Machine-learning estimates, not calculations

Within estimated r2SCAN, P(i) with charge +3 in zinc-blende ZnSe is found to have a migration barrier of 1.12 eV.
Within surrogate r2SCAN, migration of interstitial Cu in HfZrO4 [Pc] (ordered ferroelectric, charge +1) is found to have an energy barrier for diffusion (excluding formation) of 1.14 eV.
Within ML-estimated r2SCAN, Nb atom at an interstitial site carrying total charge +5 in GeO2 (rutile) is found to have a kinetic barrier to long-range diffusion of 1.53 eV.
Mn on Ga moving with a neighbouring V_Ga carrying total charge +1 in GaSb (zinc-blende) was studied in ML-estimated HSE06, where its activation energy for migration equals 1.53 eV.
Within ML-r2SCAN, the P_Ta-V_Ta pair in TaC (rock-salt) is found to have a hopping barrier for long-range diffusion of 4.46 eV.
Migration of interstitial Bi in BeO [P63mc] (wurtzite, charge +1) was studied in ML-estimated r2SCAN, where its migration enthalpy equals 1.55 eV.
Interstitial Ag with charge +2 in HfSiO4 (zircon-type) was studied in ML-estimated r2SCAN, where its activation energy for migration equals 0.31 eV.
Pt migration by the interstitial mechanism in ZnTe [F-43m] (zinc-blende, charge +1) was studied in ML-estimated HSE06, where its migration barrier equals 0.48 eV.
Be migration by the interstitial mechanism in CaF2 [Fm-3m] (fluorite-type, charge +2) was studied in surrogate HSE06, where its migration energy equals 0.92 eV.
Al-site Zr with an adjacent Al vacancy in the -2 charge state in AlAs [F-43m] (zinc-blende) was studied in ML-estimated HSE06, where its migration barrier equals 2.09 eV.
Within ML-r2SCAN, interstitially diffusing I [-1] in MgO [Fm-3m] (rock-salt) is found to have a migration energy of 1.67 eV.
Within estimated r2SCAN, Se on the O site paired with a O vacancy with charge 0 in LiTaO3 [R3c] (rhombohedral) is found to have an activation energy for migration of 3.99 eV.